Machine-learning estimates (not first-principles results).

Q: What does ML-HSE06+SOC give for the interface of Ge$_{0.375}$Si$_{0.625}$ with Ge$_{0.96875}$Si$_{0.03125}$ on a (001) GaAs substrate?
A: The estimated E$_g$(Si$_{0.625}$Ge$_{0.375}$) is 0.80 eV.

Task: estimate the ML-HSE06+SOC result for the interface of Al$_{0.75}$In$_{0.25}$Sb with In$_{0.0625}$Al$_{0.125}$Ga$_{0.8125}$P$_{0.875}$Sb$_{0.125}$ on a (001) GaAs substrate.
Answer: estimated E$_g$(In$_{0.25}$Al$_{0.75}$Sb) 0.512 eV

Task: estimate the ML-HSE06+SOC result for the interface of InP$_{0.5625}$As$_{0.4375}$ with In$_{0.375}$Al$_{0.625}$As$_{0.875}$Sb$_{0.125}$ on a (110) Ge substrate.
Answer: estimated E$_g$(InAs$_{0.4375}$P$_{0.5625}$) 0.85 eV

Task: estimate the ML-HSE06+SOC result for the interface of In$_{0.0625}$Ga$_{0.9375}$As$_{0.0625}$Sb$_{0.9375}$ with In$_{0.9375}$Al$_{0.0625}$As$_{0.6875}$Sb$_{0.3125}$ on a (110) GaSb substrate.
Answer: estimated E$_g$(In$_{0.0625}$Ga$_{0.9375}$As$_{0.0625}$Sb$_{0.9375}$) 0.439 eV